Estimated by a model fitted to DFT

1. AlF3(01-12) on SrSnO3(001): ML-predicted r²SCAN+rVV10 interfacial work of separation 1.6 J/m^2
2. GaAs(110) on CuGaSe2(101): ML-predicted r²SCAN+rVV10 interfacial work of separation 0.6 J/m^2
3. TaSe3(001) on Ag2O(100): ML-predicted r²SCAN+rVV10 (remark: this method failed a lab check: work of separation) interfacial work of separation 0.9 J/m^2
4. Zr2Ni(211) on Na4OI2(001): ML-predicted r²SCAN+rVV10 (remark: this method failed a lab check: work of separation) interfacial work of separation 0.6 J/m^2